# Machine-learning estimates for materials that may not exist

ML-HSE06 hybrid DFT predicts that GaAl2Sb3 [Imm2] has an estimated band gap of 1.44 eV.
ML-r²SCAN+rVV10 predicts that a (031)-oriented orthorhombic Zn5Te4S surface [Imm2, No. 44] has a surface energy of 0.46 J/m2.
ML-r²SCAN+rVV10 gives amorphous Ta84B16 oxide (remark: a learned potential made the glass) a Young's modulus of 86 GPa.
ML-HSE06 hybrid DFT predicts that amorphous Si–La–Y–O (17.5 at.% Si, 15.3 at.% La, 3.6 at.% Y and 63.5 at.% O) (remark: a learned potential made the glass) has an estimated gap with tail states of 5.71 eV.
ML-r²SCAN with HSE06 band edges predicts that an aluminum dopant on a germanium site in tetragonal Zn2GeSe3 [P4/mnc, No. 128] (remark: further charges may be stable) has a transition level above valence band (0/-1) of 1.21 eV.
ML-r²SCAN+rVV10 gives a (001)-oriented triclinic PdZrF8 surface [P-1, No. 2] a surface energy of 0.30 J/m2.
ML-HSE06 hybrid DFT predicts that the (210) surface of Cs3Nb2AuO6 [Pnma] (from the bulk band edges) has an ionization energy of 4.80 eV.
ML-r²SCAN+rVV10 with HSE06 band edges predicts that Se vacancy in BaAg2Se2 [C2/c] (remark: further charges may be stable) has a transition level above valence band (+1/0) of 0.67 eV.
ML-r²SCAN+rVV10 with HSE06 band edges gives aluminum arsenide (110) grown on calcium pyrovanadate (001) a valence offset (film less substrate) of 3.41 eV.
ML-r²SCAN with hybrid band edges predicts that a monolayer molybdenum disulfide channel with an amorphous Al2Ba2O5 dielectric (remark: a learned potential made the glass; this method failed a lab check) has an electron barrier of 3.44 eV.
ML-r2SCAN meta-GGA predicts that Ca8Y7Bi8AlSe32 [Cm] has a mean electron mass of 0.49 m_e.
ML-r²SCAN with HSE06 band edges gives a Pt2Ga3/CdZnTe2(110) Schottky junction (remark: this method failed a lab check) an electron barrier of 0.64 eV.